Formula, Space group, Case, Method, Surface energy [J m⁻²]
NbRe3C2, P-6m2, (10-11) surface, ML-DFT (r2SCAN), 3.4